SrMn(CO3)2 (space group R-3c), (01-12) surface, from the bulk band edges / ML-hybrid DFT (HSE06) / valence band maximum below the vacuum level 6.67 eV